Estimated by a model fitted to DFT

Compound	Case	Functional	Result
baddeleyite-type HfO2	complex of a Ba_Hf substitution and C on the Hf site	estimated HSE06	binding energy for Ba_Hf(-2) + C_Hf(-4) → Ba_Hf–C_Hf(-6) -0.51 eV
4H-SiC	N occupying one Si site with the Al_Si substitutional defect as its nearest neighbour	estimated HSE06	equilibrium binding energy at mid-gap 0.71 eV